| Compound | Symmetry | Case | Method | Energy to exchange two nearby atoms [eV] |
|---|---|---|---|---|
| monoclinic Ga2MgBa2 | C2/m, no. 12 | (Ga_Ba + Ba_Ga) defect complex, charge: 0 | ML-r2SCAN | 2.36 |
| hexagonal Sn3Ir2 | P63/mmc, no. 194 | (Ir_Sn + Sn_Ir) defect complex, charge: 0 | ML-r2SCAN | 2.70 |